Pt₇Cu/AlGaN₂(10-10) was studied in ML-r2SCAN with HSE06 band edges (remark: this method failed a lab check), where its Schottky barrier to the conduction band equals 2.29 eV.

Bi₅₁Sb₁₂Se₃₇ glass was studied in ML-r2SCAN+rVV10 (remark: a learned potential made the glass), where its Young's modulus equals 27.1 GPa.

Within ML-r2SCAN, Rh₃CoTi₄ [P4/mmm, tetragonal] is found to have a predicted bandgap energy of 0.00 eV.

Ba₂Ag₂TeO₆ [C2/c, monoclinic] was studied in ML-r2SCAN0, where its ε_s equals 12.0.

the SrTi₀.₇₅Hf₀.₂₅O₃/KNbO₃ heterojunction on PrScO₃(001) was studied in an ML model of a dielectric-dependent hybrid + SOC (remark: this method failed a lab check), where its hole barrier from the first layer into the second layer equals -0.07 eV.

Within ML-PBEsol, Y₄N₃Br [R-3m, rhombohedral] is found to have a B_0 of 121 GPa.

Within ML-r2SCAN+rVV10, Si₀.₈₄B₀.₁₆O₀.₉₆N₀.₆₄ glass (remark: a learned potential made the glass) is found to have a Young's modulus of 122 GPa.

Within ML-r2SCAN+rVV10, monolayer WSi2N4 on NbC(100) is found to have an energy per unit area to separate the interface into unrelaxed slabs of 0.43 J m⁻².

Cs2K4HfTh2Cl24 [P-1] was studied in ML-r2SCAN+rVV10, where its effective hole mass equals 11.7 m0.

SnPbS₃ [P2₁/c, monoclinic] was studied in ML-r2SCAN+rVV10, where its effective mass of electrons equals 0.80 m0.

Sc₀.₅₉Si₀.₂₄Y₀.₁₇O₁.₀₂₃N₀.₃₉₈ glass was studied in ML-HSE06 (remark: a learned potential made the glass), where its predicted electronic gap counting tail states equals 4.02 eV.

Within ML-r2SCAN with HSE06's shift, Ge₂Te₉₂Se₆ glass (remark: a learned potential made the glass; this method failed a lab check) is found to have a predicted E_Tauc of 0.48 eV.

Within ML-r2SCAN, a film of SrRu on amorphous SiO₂ (remark: a learned potential made the glass; this method failed a lab check) is found to have an eWF of 2.91 eV.

Within ML-HSE06 with spin-orbit coupling where it matters, averaged at 300 K, over all directions, Ag2InAlTe4 [I-4] is found to have an average hole effective mass (HSE06) of 0.48 m0.

Within ML-r2SCAN+rVV10 with HSE06 band edges, a Mg(0001)/Ta₂O₅(110) stack is found to have a Schottky barrier to the conduction band of 0.72 eV.

Pd₇Ti [P-6m2, hexagonal] was studied in ML-r2SCAN, where its room-temperature resistivity equals 23.8 micro-ohm cm.